Estimates from a network trained on simulations for possibly hypothetical materials (not simulated directly):

We ran ML-DFT-r2SCAN on CaAg4Al8 [I4/mmm] (remark: probably metallic, and in good metals electrons carry most of the heat) and found that its minimum lattice thermal conductivity is 1.00 W/m·K.

When Y3Ni2Ga4 [C2/m] is calculated with ML-DFT-r2SCAN (remark: probably metallic, and in good metals electrons carry most of the heat), the minimum lattice thermal conductivity is 0.820 W/m·K.

When CaAg2F6 [P21/m] is calculated with ML-DFT-r2SCAN, the minimum lattice thermal conductivity is 0.812 W/m·K.

When Pd2ScGe9 [P4/mmm] is calculated with ML-DFT-r2SCAN (remark: probably metallic, and in good metals electrons carry most of the heat), the minimum lattice thermal conductivity is 0.647 W/m·K.

We ran ML-DFT-r2SCAN on MgTiPt2 [P3m1] (remark: probably metallic, and in good metals electrons carry most of the heat) and found that its minimum lattice thermal conductivity is 0.714 W/m·K.

We ran ML-DFT-r2SCAN on Sc2Nb3Pd3 [Pmmm] (remark: probably metallic, and in good metals electrons carry most of the heat) and found that its minimum lattice thermal conductivity is 0.811 W/m·K.

We ran ML-DFT-r2SCAN on ErCoB4 [Cmmm] (remark: probably metallic, and in good metals electrons carry most of the heat) and found that its minimum lattice thermal conductivity is 2.18 W/m·K.

When Na2SrLiO(PO4)2 [Pnma] is calculated with ML-r2SCAN+U, the minimum lattice thermal conductivity is 1.23 W/m·K.

When ZrNiSnCu [I-4m2] is calculated with ML-DFT-r2SCAN (remark: probably metallic, and in good metals electrons carry most of the heat), the minimum lattice thermal conductivity is 0.86 W/m·K.

When CuPdO2 [Pmna] is calculated with ML-DFT-r2SCAN, the minimum lattice thermal conductivity is 1.11 W/m·K.

When SrCaPt2 [R3m] is calculated with ML-r2SCAN+rVV10 (remark: probably metallic, and in good metals electrons carry most of the heat), the minimum lattice thermal conductivity is 0.409 W/m·K.

When La6As2NFe3 [C2/m] is calculated with ML-DFT-r2SCAN (remark: probably metallic, and in good metals electrons carry most of the heat), the minimum lattice thermal conductivity is 0.525 W/m·K.

We ran ML-r2SCAN+U on MoSiF6 [P-1] and found that its minimum lattice thermal conductivity is 0.86 W/m·K.

We ran ML-DFT-r2SCAN on TbScO3 [Pnma] and found that its minimum lattice thermal conductivity is 1.46 W/m·K.

We ran ML-DFT-r2SCAN on Mg6AsRu [I4/mmm] (remark: probably metallic, and in good metals electrons carry most of the heat) and found that its minimum lattice thermal conductivity is 0.90 W/m·K.

When Sr9Y4Bi3O6 [Pmc2_1] is calculated with ML-r2SCAN+rVV10 (remark: probably metallic, and in good metals electrons carry most of the heat), the minimum lattice thermal conductivity is 0.531 W/m·K.